Machine-learning estimates, not calculations

| Compound | Symmetry | System | Functional | Result |
|---|---|---|---|---|
| MoS2 | P63/mmc | migration of interstitial fluorine, bulk 2H, charge +1 | ML-predicted HSE06 | rate-limiting migration barrier 1.57 eV |
| Ge | Fd-3m | Y migration by the interstitial mechanism, diamond-cubic, charge +3 | estimated r2SCAN | kinetic barrier to long-range diffusion 1.32 eV |
| zinc-blende BAs | - | Si atom at an interstitial site, q = +4 | surrogate r2SCAN | hopping barrier for long-range diffusion 2.5 eV |
| rhombohedral LiTaO3 | - | Be interstitial, q = +2 | estimated r2SCAN | hopping barrier for long-range diffusion 1.1 eV |
| GeO2 | - | In atom at an interstitial site with charge +1, rutile | surrogate HSE06 | migration barrier 0.95 eV |
| bixbyite Sc2O3 | - | substitutional Br on the O sublattice diffusing with a O vacancy in charge state +3 | estimated r2SCAN | migration barrier 2.07 eV |
| wurtzite AlN | - | interstitial P atom in the +1 charge state | ML-predicted r2SCAN | migration barrier 1.16 eV |
| C | Fd-3m | diffusing Hf interstitials in charge state +2, diamond-cubic | ML-predicted r2SCAN | migration barrier 2.85 eV |
| rock salt zirconium nitride | Fm-3m, no. 225 | vanadium–vacancy pair moving on the Zr sublattice | surrogate r2SCAN | migration barrier 3.85 eV |
| ZnTe | F-43m | W migration by the interstitial mechanism, zinc-blende, charge +2 | ML-predicted r2SCAN | migration energy 1.19 eV |
| TiC | Fm-3m | S migration by the vacancy mechanism, rock-salt, on Ti's site, paired with a vacancy of Ti | surrogate r2SCAN | hopping barrier for long-range diffusion 4.84 eV |
| ZrO2 | P21/c | interstitial Ag atom with charge 0, monoclinic | estimated r2SCAN | hopping barrier for long-range diffusion 1.77 eV |
| orthorhombic NiSi | - | Ni-site La with an adjacent Ni vacancy | ML-estimated r2SCAN | migration energy 2.81 eV |
| zinc-blende ZnSe | - | interstitially diffusing Al [-1] | estimated HSE06 | activation energy for migration 0.96 eV |
| θ-Al2O3 | - | +1 state of interstitial F | ML-estimated r2SCAN | long-range migration barrier 1.21 eV |
| Rh | Fm-3m | In on Rh moving with a neighbouring V_Rh, fcc | ML-r2SCAN | migration enthalpy 2 eV |
| SiC | F-43m | Cd_C bound to a nearest-neighbour C vacancy in charge state +2, 3C | ML-predicted r2SCAN | migration energy 5.5 eV |
| zinc-blende InP | - | C_P–V_P complex [0] | estimated r2SCAN | migration barrier 2.12 eV |
| SnO2 | - | Pt_i with charge 0, rutile | estimated r2SCAN | activation energy for migration 0.63 eV |
| Si | Fd-3m | Lu_Si–V_Si pair carrying total charge 0, diamond-cubic | estimated r2SCAN | migration barrier 2.42 eV |
| SiGe | - | interstitial Co in the 0 charge state, ordered zinc-blende | surrogate r2SCAN | migration barrier 0.42 eV |
| Ga2O3 | C2/m | Fe_i with charge +1, β-phase | ML-estimated r2SCAN | rate-limiting migration barrier 0.15 eV |
| SiO2 | - | vacancy-mediated F_O (V_O partner), q = +3, α-quartz | ML-predicted r2SCAN | long-range migration barrier 3.2 eV |
| bixbyite In2O3 | - | interstitial W atoms carrying total charge +1 | surrogate r2SCAN | migration energy 1.45 eV |